Machine-learning estimates, not calculations

- GaSb, Ru interstitial with charge 0, zinc-blende: ML-HSE06 migration energy 0.79 eV
- germanium, H_i defect in the first coordination shell of Te at a site normally held by Ge: surrogate HSE06 binding energy associated with Te_Ge(+2) + H_i(-1) → Te_Ge–H_i(+1) 1.3 eV
- tetragonal ZrO2, interstitial C [+2]: estimated r2SCAN rate-limiting migration barrier 1.2 eV
- ZnS (F-43m), Ta on interstitial sites with charge +1, zinc-blende: surrogate r2SCAN kinetic barrier to long-range diffusion 1.18 eV
- SiC (P63mc), -1 state of C-site Bi with an adjacent C vacancy, 4H: surrogate r2SCAN energy barrier for diffusion (excluding formation) 4.89 eV
- α-quartz SiO2, Zn on Si's site next to interstitial K: ML-estimated HSE06 (remark: shallow levels aren't counted) (0/-1) level measured from the valence band maximum 1.84 eV
- diamond, substitutional antimony on the carbon sublattice next to a tin atom occupying a carbon site: estimated HSE06 binding energy (positive if they attract) (Sb_C(+1) + Sn_C(0) → Sb_C–Sn_C(+1)) -3.4 eV
- YOF (R-3m), mobile interstitial Be in the +2 charge state, rhombohedral: ML-predicted HSE06 migration barrier 0.98 eV
- theta-Al2O3, complex of the In-on-Al substitution and Mg at a site normally held by Al at nearest-neighbour separation: ML-predicted HSE06 binding energy (positive if they attract) (In_Al(0) + Mg_Al(+1) → In_Al–Mg_Al(+1)) 0.15 eV
- rutile SnO2, C interstitial in the +2 charge state: surrogate HSE06 energy barrier for diffusion (excluding formation) 1.32 eV
- diamond cubic Si (Fd-3m), extra Li atom between lattice sites adjacent to the Cu_i defect: ML-HSE06 binding energy (positive if they attract) (between neutral defects) 0.41 eV
- monoclinic HfO2, B on Hf's site next to La on Hf's site: ML-estimated HSE06 (remark: shallow levels aren't counted) (0/-1) level measured from the valence band maximum 1.45 eV
- beta-Ga2O3 (C2/m), Mg_Ga-Cl_i complex: ML-HSE06 reaction energy gain for Mg_Ga(0) + Cl_i(+1) → Mg_Ga–Cl_i(+1) 0.73 eV
- rock-salt TaC, vacancy-assisted Au on C sites (with V_C): ML-r2SCAN hopping barrier for long-range diffusion 4.03 eV
- orthorhombic Si2N2O, Cl_N-N_i complex: ML-predicted HSE06 equilibrium binding energy at mid-gap 3.22 eV
- bixbyite Sc2O3, vacancy left by a missing Sc atom paired with a single C atom replacing O at nearest-neighbour distance: ML-estimated HSE06 (remark: shallow levels aren't counted) transition level above valence band (+3/+1) 2.41 eV
- antiferrodistortive SrTiO3, Fe on Sr's site next to interstitial Ti: estimated HSE06 pair binding energy for a Fermi level at the conduction band's bottom 1.36 eV
- wurtzite AlN (P63mc), Fe on Al's site next to a vacancy of Al: estimated HSE06 binding energy for Fe_Al(0) + v_Al(-1) → Fe_Al–v_Al(-1) 0.38 eV
- wurtzite GaN, beryllium atom at an interstitial site next to an extra, interstitial hydrogen atom: ML-HSE06 binding energy of the neutral pair 2.79 eV
- bulk 2H-WS2, Ag on W's site next to Hf on W's site: estimated HSE06 (remark: shallow levels aren't counted) transition level above valence band (0/-1) 0.09 eV
- A-type La2O3, S substituting for O adjacent to La at an interstitial site: ML-predicted HSE06 (remark: shallow levels aren't counted) +7/+5 charge-state transition energy above the VBM 0.94 eV
- zinc-blende ZnTe, complex of P in place of one Te atom and a Na interstitial: ML-predicted HSE06 binding energy when E_F lies at mid-gap 0.49 eV
- rock-salt MgO, Ga_Mg-Hf_Mg complex: surrogate HSE06 (remark: shallow levels aren't counted) CBM-referenced depth of ε(0/-1) 0.39 eV
- bulk hexagonal BN, Cl interstitial paired with a Ni_i interstitial: ML-predicted HSE06 binding energy (positive if they attract) (Cl_i(+1) + Ni_i(+1) → Cl_i–Ni_i(+2)) -0.65 eV